ML-r²SCAN and PBEsol+U gives Hf4Mg4Fe2Te3O11 (P3m1) a centre of the most intense infrared absorption band of 357 1/cm.
ML-r2SCAN predicts that YSc(BO3)2 (R-3, #148) has a centre of the most intense infrared absorption band of 1217 1/cm.
ML-r2SCAN predicts that LiZr2(AsO4)3 (R-3c, #167) has a centre of the most intense infrared absorption band of 799 1/cm.
ML-r2SCAN predicts that Bi2SeO6 (F-43m, #216) has a centre of the most intense infrared absorption band of 468 1/cm.
ML-r²SCAN+rVV10 and r²SCAN predicts that Ba4PdBi2 (I-42d, #122) has a centre of the most intense infrared absorption band of 87 1/cm.
ML-r2SCAN predicts that BiAs3O6 (P-1, #2) has a centre of the most intense infrared absorption band of 553 1/cm.
ML-r²SCAN+U and HSE06 gives CdCr2TiO6 (R3, #146) a centre of the most intense infrared absorption band of 455 1/cm.
ML-r²SCAN+U and HSE06 predicts that CoHf2SnO6 (R3, #146) has a centre of the most intense infrared absorption band of 365 1/cm.
ML-r²SCAN+U and HSE06 predicts that ZnMnIr4O8 (F-43m) has a centre of the most intense infrared absorption band of 522 1/cm.
ML-r2SCAN predicts that Sr4Mg2TaGa2BiO13 (Pnma, #62) has a centre of the most intense infrared absorption band of 300 1/cm.
ML-r²SCAN+U and HSE06 predicts that CrTa3(AsO4)6 (R3, #146) has a centre of the most intense infrared absorption band of 786 1/cm.
ML-r2SCAN gives BaMgO2 (Pnma, #62) a centre of the most intense infrared absorption band of 389 1/cm.
ML-r²SCAN+rVV10 and r²SCAN gives Cd5Te4S (R3m) a centre of the most intense infrared absorption band of 203 1/cm.
ML-r2SCAN predicts that Mn2Rh2O5 (P6_3/mmc, #194) has a centre of the most intense infrared absorption band of 478 1/cm.
ML-r²SCAN+U and HSE06 predicts that SnGe2O6 (C2/m, #12) has a centre of the most intense infrared absorption band of 501 1/cm.
ML-r2SCAN gives BaTeCl6 (Fm-3m) a centre of the most intense infrared absorption band of 222 1/cm.